Output of a DFT surrogate (not simulated directly)

AgVS2 (P63/mmc); ML-r²SCAN; cell volume per atom: 17.9 Å3/atom
Sr2Ni2I (P-6m2); ML-r²SCAN; cell volume per atom: 27.6 Å3/atom